Calculated results with some random noise added

| crystal | case | functional | remark | result |
|---|---|---|---|---|
| 2H-molybdenum(IV) sulfide | Re-N pair (Re(Mo)–N(S)) | approximate HSE06 | the donor level of Re_Mo is probably too deep | binding energy (positive if they attract) (Fermi level at the conduction band's bottom) 0.16 eV |
| polar orthorhombic hafnium dioxide | diffusion of interstitial Ca, q=+2 | approximate r²SCAN | r2SCAN's barrier changed by +0.47 eV from the smaller supercell to the larger, so it may not be converged in the cell's size | migration barrier (along [0 0 1]) 1.67 eV |